According to ML-r2SCAN+rVV10 with HSE06 band edges, Cmc21 Rb2S3(010) on Pm-3m SrTiO3(100), fit 3 has a conduction-band edge of Rb2S3 above that of SrTiO3 of 0.53 eV.